ML estimates for known or invented materials (not calculations).

HfSi2 on InAlAs2(001) by ML-r²SCAN -> areal energy density of the interface 0.1 J/m2